ML estimates

1. InSnNbO₆ (P4₂nm), (100) facet: ML-r²SCAN surface energy 1.2 J m⁻²
2. Ca5Sb3 on GaAs(001): ML-r2SCAN with HSE06 band edges (remark: this method failed a lab check) n-type Schottky barrier height 0.3 eV
3. Hf₂Pd/H-terminated diamond(001) interface: ML-r2SCAN with HSE06 band edges (remark: this method failed a lab check) n-type Schottky barrier height 4.7 eV
4. La₃NSe₃ (P2₁/c): ML-r2SCAN+rVV10 bulk elastic modulus 59 GPa
5. Ge₄Te₃Se (R3m), boron incorporated on the germanium sublattice: ML-HSE06 (remark: further charges may be stable) acceptor ionization energy (1-/0) 0.0 eV
6. In₀.₂₅Al₀.₃₁₂₅Ga₀.₄₃₇₅As/Al₀.₆₂₅Ga₀.₃₇₅As₀.₆₈₇₅Sb₀.₃₁₂₅ heterojunction on a (110) InP substrate: ML-HSE06 + SOC (remark: this method failed a lab check) barrier height for holes going from In₀.₂₅Al₀.₃₁₂₅Ga₀.₄₃₇₅As to Al₀.₆₂₅Ga₀.₃₇₅As₀.₆₈₇₅Sb₀.₃₁₂₅ -0.2 eV
7. orthorhombic ThS₂(001) on top of trigonal CaZn₂As₂(0001): ML-r2SCAN+rVV10 with HSE06 band edges barrier height for holes going from ThS₂ to CaZn₂As₂ -1.2 eV
8. Y₃Cu₃P₄ (R3m): ML-r2SCAN+rVV10 estimated band gap 0.0 eV
9. V4Ru3Tc (I4/mmm), (116) surface: ML-r²SCAN workfunction 4.2 eV
10. non-crystalline Sn₂₁.₆P₆.₈Si₃.₉O₆₇.₈: ML-r2SCAN+rVV10 (remark: a learned potential made the glass) ρ 5.1 g/cm3
11. Tl3CuO2 (P21/c), interstitial H: ML-HSE06 (remark: further charges may be stable) acceptor ionization energy (1-/0) 1.5 eV
12. film of Ta₃Cu on amorphous ZrO₂: ML-r²SCAN (remark: a learned potential made the glass) W_sep (unrelaxed) 3.2 J m⁻²
13. Au₅InTi (P4/mmm): ML-r²SCAN formation energy from the elements -0.2 eV per atom
14. Cs2NaBHF5 (P212121): ML-r²SCAN estimated band gap 6.7 eV
15. non-crystalline Y₂₅.₅Al₁₇.₇O₄₀.₃N₁₆.₄: ML-r²SCAN (remark: a learned potential made the glass) per-atom formation energy -2.8 eV per atom
16. non-crystalline yttrium-tin-germanium-sulfur (49 at.% Y, 21 at.% Sn, 13 at.% Ge and 17 at.% S): ML-r2SCAN+rVV10 (remark: a learned potential made the glass) ρ 5.4 g/cm3